Machine-learning estimates, not calculations

rock-salt potassium fluoride (100) on a cubic lithium antimonide (100) substrate was studied in ML-estimated r2SCAN+rVV10, where its W_sep equals 0.59 J/m².
Within ML-estimated r2SCAN+rVV10, cubic Pd3Sn(110) on a cubic strontium titanate (100) substrate (remark: this method failed a lab check: work of separation) is found to have a W_sep of 1.48 J/m².
Within ML-estimated r2SCAN+rVV10, monoclinic gallium oxide (100) on a pyrite-type platinum diarsenide (100) substrate is found to have a W_sep of 0.46 J/m².
Within ML-estimated r2SCAN+rVV10, Pm-3n Nb3Au(110) on R3m RbIO3(11-20) (remark: this method failed a lab check: work of separation) is found to have a W_sep of 4.53 J/m².
fcc palladium(100) on a hexagonal lanthanum(0001) substrate was studied in ML-estimated r2SCAN+rVV10, where its W_sep equals 4.28 J/m².
perovskite NdRhO3(001) on a perovskite lanthanum rhodate (001) substrate was studied in ML-estimated r2SCAN+rVV10, where its W_sep equals 3.3 J/m².
Within ML-estimated r2SCAN+rVV10, Fd-3m NdMg2(111) on Pnnm OsP2(010) (remark: this method failed a lab check: work of separation) is found to have a W_sep of 2.96 J/m².
Within ML-estimated r2SCAN+rVV10, hexagonal perovskite Ba5Ta4O15(0001) on an antifluorite lithium oxide (111) substrate is found to have a W_sep of 0.71 J/m².
Within ML-estimated r2SCAN+rVV10, orthorhombic scandium digermanide (001) on a trigonal BaMg2P2(0001) substrate (remark: this method failed a lab check: work of separation) is found to have a W_sep of 1.11 J/m².
L12 ScRh3(100) on a cubic HfW2(111) substrate was studied in ML-estimated r2SCAN+rVV10, where its W_sep equals 6.22 J/m².
Within ML-estimated r2SCAN+rVV10, tetragonal Hf2Ge(112) on a cubic LaRh2(111) substrate is found to have a W_sep of 3.89 J/m².
tetragonal tin(100) on a cubic scandium trialuminide (111) substrate was studied in ML-estimated r2SCAN+rVV10, where its W_sep equals 1.65 J/m².